Estimates, from a fitted model

# ML-estimated high-frequency dielectric constant; ML-estimated enthalpy of formation ΔH_f [eV per atom]; ML-estimated band gap E_g [electronvolts]; ML-estimated elastic modulus [GPa]; ML-estimated Debye temperature [kelvins]
TeCrO4, 4.54, -1.68, 2.5, 200, 480
SiAs2O7, 3.02, -1.87, 5.4, 150, 540
Y4Sc6Cd3O18, 4.16, -3.42, 4.6, 190, 500
ScH3, 7.4, -0.52, 2.4, 140, 710
V0.8P0.2GaO4 (I41/amd), 3.74, -2.32, 3.2, 110, 480
TiNi2O4, 4.64, -2.13, 2.8, 200, 580
Bi1.9Al0.1Te3, 32.1, -0.19, 0.24, 46, 160
SrZnV2O7, 3.82, -2.53, 2.7, 80, 370
Al2FeS4 (Fd-3m), 6.2, -1.14, 2.0, 100, 410
PbZr0.55Ti0.45O3, 5.8, -2.61, 3.6, 110, 310
TlAlS2 (C2/c), 5.8, -1.01, 2.7, 34, 190
ordered ErI0.75Br0.25O (P4/nmm), 4.38, -3.06, 4.5, 60, 200
Pb1.83Mg1.21Nb0.79O6.39, 5.0, -2.02, 2.7, 150, 350
Ca3CuNb2O9, 4.51, -2.91, 2.6, 170, 490
Sr3Ge3H2O10, 2.89, -2.39, 5.0, 90, 390
Y7IrO12, 4.00, -3.52, 2.8, 190, 460